Estimates, from a fitted model

# ML-estimated fundamental band gap [eV]; ML-estimated heat of formation [eV per atom]; ML-estimated melting temperature T_m [K]; ML-estimated compression modulus [GPa]
Sr2NiIO2: 1.55, -2.23, 1600, 53
B0.053In0.477Ga0.37Al0.1As: 0.96, -0.32, 1200, 70
K2GeTeO6: 4.09, -1.81, 1500, 74
ZnGa2Ag14As2Se16: 1.03, -0.25, 940, 44.3
MnSi0.1NiGe1.9O6: 3.31, -1.91, 1500, 125
Zn0.86Sn0.14S: 2.79, -0.92, 1400, 60
Sr2GaGeH3: 1.23, -0.52, 1000, 41.9
ZnO0.7S0.3: 2.85, -1.55, 1900, 114
Rb2PtI5.88Br0.12: 1.29, -0.89, 740, 14.6
NiS0.9O0.1 [#194]: 0.51, -0.55, 1400, 110
Ca3Fe2O5Cl1.94I0.06 [#139]: 2.11, -2.54, 1500, 85
Ba5Nb3.2Sb0.8O15: 3.73, -3.06, 1900, 109
Zn0.96Mo0.04S: 3.32, -1.02, 1800, 76
Al0.1Ga0.9Sb: 0.84, -0.23, 950, 57
Ni0.9Cu0.1I2: 1.81, -0.32, 820, 18.7
Ce2CN3O: 2.89, -1.82, 1900, 106